Approximate values from a learned model for known or invented materials.

ML-r²SCAN+rVV10 run on CaMg2N2 (0001) (P-3m1) with a Sr2TiO4 (001) (I4/mmm) overlayer (remark: this method failed a lab check) finished: ideal work of separation (W_sep) = 0.94 J/m^2
ML-DFT-r2SCAN run on Mn9Ga [#83], (100) surface finished: work function φ = 3.89 eV